Al3Tb (P63/mmc) | ML-r²SCAN | daylight transmission at 10 nm thickness 14.8 %
La3TiMn2O12 (P6/mmm) | ML-r²SCAN | daylight transmission at 10 nm thickness 79.8 %
Ru5Cu2Sr5 (C2/m) | ML-r²SCAN | daylight transmission at 10 nm thickness 27.4 %
Sn2MgP2 (R-3m) | ML-r²SCAN+rVV10 | daylight transmission at 10 nm thickness 19.6 %
BaRhZn (P-6m2) | ML-r²SCAN | daylight transmission at 10 nm thickness 27.8 %
Co2Mg2Sr3Si2 (P-6m2) | ML-r²SCAN+rVV10 | daylight transmission at 10 nm thickness 37.3 %
Mg4Pd5Sn6 (R3m) | ML-r²SCAN | daylight transmission at 10 nm thickness 52.3 %
Y2MgHfP4 (P2/m) | ML-r²SCAN | daylight transmission at 10 nm thickness 35.9 %
HfZn9 (C2/m) | ML-r²SCAN | daylight transmission at 10 nm thickness 14.2 %
W5Nb2Ta5 (C2/m) | ML-r²SCAN | daylight transmission at 10 nm thickness 22.2 %
GaZn4 (I4/m) | ML-r²SCAN | daylight transmission at 10 nm thickness 18.9 %
BaLaGa2Ge2IrRh (Amm2) | ML-r²SCAN | daylight transmission at 10 nm thickness 31.1 %